Machine-learning estimates, not calculations

Task: estimate the surrogate r2SCAN+rVV10 result for I41md TaAs(001) on Pm-3m YPd3(100).
Answer: work of separation 4.36 J/m²

Q: What does surrogate r2SCAN+rVV10 give for I4/m Ti5Te4(100) on Pm-3m LaCd(100)?
A: The work of separation is 1.27 J/m².

Task: estimate the surrogate r2SCAN+rVV10 result for Fm-3m Xe(110) with a P6/mmm TaB$_{2}$(10-12) overlayer (remark: this method failed a lab check: work of separation).
Answer: work of separation 0.33 J/m²

Q: What does surrogate r2SCAN+rVV10 give for Ta$_{2}$C(01−11) with a Zr(0001) overlayer (remark: this method has passed no lab check, and failed one on pairs that react)?
A: The work of separation is 4.16 J/m².

Task: estimate the surrogate r2SCAN+rVV10 result for F-43m InP(111)A with a Fm-3m Ag(100) overlayer (remark: this method failed a lab check: work of separation).
Answer: work of separation 1.5 J/m²

Q: What does surrogate r2SCAN+rVV10 give for P2$_{1}$/c Ba$_{2}$Bi$_{2}$O$_{5}$(100) with a R-3m Y$_{2}$C(0001) overlayer (remark: this method failed a lab check: work of separation)?
A: The work of separation is 3.19 J/m².

Task: estimate the surrogate r2SCAN+rVV10 result for Cc Cu$_{2}$GeSe$_{3}$(010) with a Pm-3m Na$_{3}$OCl(110) overlayer.
Answer: work of separation 0.79 J/m²

Task: estimate the surrogate r2SCAN+rVV10 result for Fm-3m Al(100) with a Fd-3m PrPt$_{2}$(100) overlayer.
Answer: work of separation 3.49 J/m²

Task: estimate the surrogate r2SCAN+rVV10 result for P4/mbm Hf$_{3}$Ge$_{2}$(110) with a C2/m TaTe$_{2}$(20-1) overlayer.
Answer: work of separation 1.6 J/m²

Task: estimate the surrogate r2SCAN+rVV10 result for OsO$_{2}$(101) with a Re(0001) overlayer (remark: this method has passed no lab check, and failed one on pairs that react).
Answer: work of separation 3.64 J/m²

Task: estimate the surrogate r2SCAN+rVV10 result for Pm-3m YPd3(110) on Pbca PdS2(001) (remark: this method failed a lab check: work of separation).
Answer: work of separation 1.52 J/m²

Q: What does surrogate r2SCAN+rVV10 give for R-3m Ge$_{4}$As$_{2}$Te$_{7}$(0001) with a P6/mmm HfB$_{2}$(0001) overlayer (remark: this method failed a lab check: work of separation)?
A: The work of separation is 2.28 J/m².